Learned estimates of DFT results for known or invented materials (not first-principles results):

With ML-r²SCAN, we obtain for Ca₂ZnIr₃ in #69 a Drude plasma energy ħΩ_p of 3.53 eV.
Calculations on Au₃InAgGe in #11 with ML-r²SCAN yield a Drude plasma energy ħΩ_p of 5.43 eV.
With ML-r²SCAN, we obtain for MgPdAu₆ in #69 a Drude plasma energy ħΩ_p of 6.90 eV.
With ML-r²SCAN, we obtain for K₂Ba₃Yb₃Cd₆Sb₉ in #160 a Drude plasma energy ħΩ_p of 0.53 eV.
Calculations on Sr₂NiPd₄Sb₃ in #115 with ML-r²SCAN yield a Drude plasma energy ħΩ_p of 3.61 eV.
Calculations on CdSb₂ in #141 with ML-r2SCAN+rVV10 yield a Drude plasma energy ħΩ_p of 4.37 eV.
Calculations on Mn₂Ti₃Pt in #25 with ML-r²SCAN yield a Drude plasma energy ħΩ_p of 3.19 eV.
With ML-r²SCAN, we obtain for HfSrSb in Pnma a Drude plasma energy ħΩ_p of 2.03 eV.
Calculations on Sb₆Zn₂Al in #71 with ML-r²SCAN yield a Drude plasma energy ħΩ_p of 3.68 eV.
Calculations on CaPtGa3 in Cmcm with ML-r²SCAN yield a Drude plasma energy ħΩ_p of 4.47 eV.
Calculations on Nb₄RhSi in #124 with ML-r²SCAN yield a Drude plasma energy ħΩ_p of 2.67 eV.
With ML-r²SCAN, we obtain for SnGeSi₂ in #2 a Drude plasma energy ħΩ_p of 1.91 eV.
Calculations on Ca₂RhZn₃Si₄ in #115 with ML-r²SCAN yield a Drude plasma energy ħΩ_p of 4.89 eV.
Calculations on Mn₂BiS in #187 with ML-r²SCAN yield a Drude plasma energy ħΩ_p of 3.83 eV.
Calculations on La₂GaSn in #38 with ML-r²SCAN yield a Drude plasma energy ħΩ_p of 2.43 eV.
With ML-r²SCAN, we obtain for Mg₂Cd in #62 a Drude plasma energy ħΩ_p of 6.37 eV.
Calculations on V₁₂NiGa₃ in #47 with ML-r²SCAN yield a Drude plasma energy ħΩ_p of 2.07 eV.
With ML-r²SCAN, we obtain for GaAl in Pm-3m a Drude plasma energy ħΩ_p of 9.91 eV.
Calculations on Zn₃Co₁₂Pd₄Pt₂ in #8 with ML-r²SCAN yield a Drude plasma energy ħΩ_p of 4.72 eV.
With ML-r²SCAN, we obtain for TiRhIn in #62 a Drude plasma energy ħΩ_p of 2.27 eV.
With ML-r²SCAN, we obtain for RbMn₅Se₈ in #12 a Drude plasma energy ħΩ_p of 1.75 eV.
With ML-r²SCAN, we obtain for Zn₇Rh₃ in #12 a Drude plasma energy ħΩ_p of 4.89 eV.
Calculations on Rh6VS8 in I4/mmm with ML-r²SCAN yield a Drude plasma energy ħΩ_p of 2.14 eV.
With ML-r2SCAN+rVV10, we obtain for Pr₂YIr₃Cl₃ in #1 a Drude plasma energy ħΩ_p of 1.64 eV.
With ML-r²SCAN, we obtain for Hf₄PdCu₂Ag in #166 a Drude plasma energy ħΩ_p of 3.78 eV.
With ML-r²SCAN, we obtain for TiNbRh₂ in #123 a Drude plasma energy ħΩ_p of 5.35 eV.
Calculations on La₆Te₁₄Pd₅Rh₂ in #44 with ML-r²SCAN yield a Drude plasma energy ħΩ_p of 2.04 eV.
Calculations on Lu₂Au in #62 with ML-r²SCAN yield a Drude plasma energy ħΩ_p of 2.47 eV.
Calculations on CaBe2Ge2-type BaPt₂As₂ with ML-r²SCAN yield a Drude plasma energy ħΩ_p of 4.11 eV.
With ML-r²SCAN, we obtain for Zr₄FeAu in #123 a Drude plasma energy ħΩ_p of 3.42 eV.
Calculations on La2Ni4GeAs3 in P-4m2 with ML-r²SCAN yield a Drude plasma energy ħΩ_p of 3.79 eV.
Calculations on Hf₆Mg₂Mn₃Co₂₇Au in #147 with ML-r²SCAN yield a Drude plasma energy ħΩ_p of 2.52 eV.